Surrogate-model predictions

ML-HSE06 hybrid DFT gives N on O's site next to W on Ge's site in rutile GeO2 in P42/mnm (remark: shallow levels aren't counted) a transition level above valence band (+1/0) of 3.41 eV.
ML-HSE06 hybrid DFT gives the complex formed by a Ga-for-Si substitution and a C-for-N substitution in beta-trisilicon tetranitride a binding energy (positive if they attract) (C_N(-1) + Ga_Si(-1) → C_N–Ga_Si(-2)) of -1.05 eV.
ML-estimated HSE06 hybrid DFT predicts that the complex formed by Na at an interstitial site and Fe at an interstitial site in diamond (carbon) (remark: shallow levels aren't counted) has a transition level above valence band (0/-1) of 4.99 eV.
surrogate HSE06 hybrid DFT gives the complex formed by a native O interstitial and a Be-for-Zr substitution in monoclinic zirconium(IV) oxide a binding energy (positive if they attract) (Fermi level at the host's own trapped hole's level) of 0.37 eV.
ML-HSE06 hybrid DFT gives the complex formed by Na at an interstitial site and a F-for-N substitution in α-gallium mononitride a binding energy (positive if they attract) (Fermi level at mid-gap) of -1 eV.
ML-estimated HSE06 hybrid DFT gives the complex formed by a W vacancy and a Si-for-W substitution in 2H-tungsten(IV) sulfide a binding energy (positive if they attract) (Si_W(-1) + v_W(-1) → Si_W–v_W(-2)) of 0.6 eV.
estimated HSE06 hybrid DFT predicts that the complex formed by N at an interstitial site and an Al-for-Si substitution in α-quartz silicon(IV) oxide (remark: shallow levels aren't counted) has a transition level above valence band (+2/+1) of 0.38 eV.
ML-predicted HSE06 hybrid DFT gives the complex formed by a Ga-for-Sn substitution and an Ag-for-Sn substitution in cassiterite (tin(IV) oxide) a binding energy (positive if they attract) (Ag_Sn(-1) + Ga_Sn(-1) → Ag_Sn–Ga_Sn(-2)) of 0.16 eV.
estimated HSE06 hybrid DFT gives the complex formed by Co at an interstitial site and a C-for-S substitution in 2H-moly disulfide in P6_3/mmc a binding energy (positive if they attract) (C_S(-1) + Co_i(0) → C_S–Co_i(-1)) of 1.42 eV.
ML-HSE06 hybrid DFT predicts that Lu on Sn's site next to Sb on Sn's site in alpha-SnO in P4/nmm has a binding energy (positive if they attract) (Fermi level at the conduction band's bottom) of 0.27 eV.
ML-HSE06 hybrid DFT gives the complex formed by a Se-for-O substitution and a Li-for-Zn substitution in zincite (zinc monoxide) a binding energy (positive if they attract) (Li_Zn(-1) + Se_O(+2) → Li_Zn–Se_O(+1)) of 1.86 eV.
ML-predicted HSE06 hybrid DFT gives the complex formed by Li at an interstitial site and a Ta-for-Hf substitution in o-hafnium(IV) oxide in Pca2_1 (remark: shallow levels aren't counted) a transition level above valence band (-4/-5) of 6.05 eV.
estimated HSE06 hybrid DFT predicts that the complex formed by Cl at an interstitial site and a Li-for-Y substitution in cubic yttrium sesquioxide in Ia-3 (remark: shallow levels aren't counted) has a transition level above valence band (-2/-3) of 3.56 eV.
surrogate HSE06 hybrid DFT predicts that the complex formed by a Lu-for-Al substitution and an In-for-Al substitution in w-aluminium nitride has a binding energy (positive if they attract) (In_Al(0) + Lu_Al(0) → In_Al–Lu_Al(0)) of -0.08 eV.
ML-HSE06 hybrid DFT gives the complex formed by a Te-for-O substitution and a La-for-Al substitution in α-aluminum(III) oxide in R-3c a binding energy (positive if they attract) (between neutral defects) of 0.57 eV.
ML-estimated HSE06 hybrid DFT predicts that the complex formed by Ni at an interstitial site and Na at an interstitial site in c-elemental silicon has a binding energy (positive if they attract) (Fermi level at the conduction band's bottom) of 0.06 eV.
surrogate HSE06 hybrid DFT gives the complex formed by an O-for-Sb substitution and a Ga-on-Sb antisite in zinc-blende gallium(III) antimonide in F-43m a binding energy (positive if they attract) (between neutral defects) of 0.77 eV.
ML-predicted HSE06 hybrid DFT predicts that the complex formed by a Bi-for-Si substitution and an As-for-Si substitution in zinc-blende Si0.5Ge0.5 (ordered arrangement of the alloy atoms) (remark: shallow levels aren't counted) has a transition level above valence band (+2/0) of 0.75 eV.
ML-HSE06 hybrid DFT predicts that the complex formed by a S-for-As substitution and a Re-for-Ga substitution in zinc-blende gallium monoarsenide (remark: shallow levels aren't counted) has a transition level above valence band (+1/0) of 0.88 eV.
ML-predicted HSE06 hybrid DFT gives the complex formed by a Mn-for-W substitution and a Cl-for-Se substitution in 2H-tungsten(IV) selenide (remark: shallow levels aren't counted) a transition level below conduction band (+1/0) of 1.04 eV.
surrogate HSE06 hybrid DFT gives N on P's site next to Y on In's site in zinc-blende InP in F-43m a binding energy (positive if they attract) (N_P(0) + Y_In(0) → N_P–Y_In(0)) of 0.39 eV.
ML-predicted HSE06 hybrid DFT gives the complex formed by a Ga-for-N substitution and an Ag-for-Si substitution in sinoite (disilicon dinitride oxide) (remark: shallow levels aren't counted) a transition level below conduction band (-3/-4) of 0.82 eV.
ML-HSE06 hybrid DFT gives W on Ti's site next to interstitial Be in rutile TiO2 in P42/mnm a binding energy (positive if they attract) (W_Ti(+2) + Be_i(+2) → W_Ti–Be_i(+4)) of 0.02 eV.
surrogate HSE06 hybrid DFT predicts that O on Se's site next to interstitial C in zinc-blende ZnSe in F-43m (remark: shallow levels aren't counted) has a transition level above valence band (0/-1) of 1.93 eV.